Estimates, from a fitted model

The ML-estimated elastic constant C44 of Fe₀.₉Al₀.₁F₂ is close to 44.7 GPa.

The ML-estimated elastic constant C44 of TaP₃ is close to 71 GPa.